Neural-network predictions (not simulated directly)

Compound	Symmetry	Case	Functional	Remark	Result
barium lanthanum nickel selenide BaLaNiSe₃	Cmcm	vacancy on the La sublattice (V_La)	ML-HSE06	further charges may be stable	(0/1-) defect level above the top of the valence band 0.40 eV
copper sodium niobium oxide CuNa₂NbO₄	R-3	-	ML-r²SCAN+U	-	estimated electronic band gap 2.51 eV
CsNa₁₀Co₄Pd₆S₁₂	P2₁/m	-	ML-r2SCAN	-	intrinsic resistivity at 300 K 113 μΩ-cm
NiGeAs	P4/nmm	(001) slab	ML-r2SCAN	-	vacuum work function 4.97 eV
Ag₅InSn intermetallic	P2₁/m	-	ML-r2SCAN	-	intrinsic resistivity at 300 K 10.8 μΩ-cm
Ag2HgSiTe2Se2	C2	Se vacancy	ML-r²SCAN+rVV10 with HSE06 band edges	further charges may be stable	(0/1-) defect level above the top of the valence band 0.80 eV
BaSrYNbO6	P222	-	ML-r2SCAN	-	modulus of rigidity (G) 77 GPa
CoAl₄ intermetallic	I4/m	-	ML-r2SCAN	-	intrinsic resistivity at 300 K 16.2 μΩ-cm
Pnnm InS(100) on Fm-3m CaS(100)	-	-	ML-r²SCAN+rVV10	this method failed a lab check	interfacial work of separation 0.29 J/m2
BeZn₇Bi₁₆Se₂₄S₈	P4₃2₁2	-	ML-HSE06	-	high-frequency dielectric constant ε_∞ 11.1
osmium nickel nitride Os₃NiN	Pm-3m	-	ML-r2SCAN	-	bulk modulus B 350 GPa
Al₂SeS₂	Pmmm	-	ML-r2SCAN	-	CBM effective mass 0.41 mₑ